Tm3LuO6 (R-3), Lu and Tm on each other's sites, charge: 0 by ML-r2SCAN => site-exchange energy for two neighboring atoms 0.1 eV
P-4m2 AlGaAs2(100) [zincblende (110)] on P2/c InNbO4(010) by ML-r2SCAN+rVV10 (remark: this method failed a lab check) => work per unit area to separate the interface into two free surfaces 1.2 J m-2
Th2MgScSi4 (I4_1/amd) by ML-r2SCAN => K_0 96 GPa
AuCrSe2 (R3m) by ML-HSE06 => static dielectric constant ε_0 14
gallium-silicon-arsenic glass (53 at.% Ga, 19 at.% Si and 28 at.% As) by ML-HSE06 (remark: a learned potential made the glass) => estimated band gap (tail states excluded) 2.0 eV
Ba6PtBi2 (Immm) by ML-r2SCAN => electrical resistivity at 300 K 173 micro-ohm cm
KHf4Ta5C8Sb2 (R-3m) by ML-r2SCAN => E_f -0.7 eV per atom
Pmmn Ag3Sn(100) on Pnma La2TiO5(001) by ML-r2SCAN+rVV10 with HSE06 band edges (remark: this method failed a lab check) => n-type Schottky barrier height 1.9 eV